BaSrGe2O6 (I4mm), (100) surface
functional: an ML model of the study of adsorption in HSE06+D4 (starting from r2SCAN+rVV10's structures)
adsorption energy of H by HSE06+D4: -0.4 eV

BiSc7O12 (P-1), (110) surface
functional: ML-r2SCAN
adsorption energy of N by r2SCAN: 1.8 eV